| Crystal | Theory | Free energy of solute segregation to grain boundaries [eV] |
|---|---|---|
| Cu with I in solid solution (500 K) | ML-DFT-r2SCAN | -1.30 |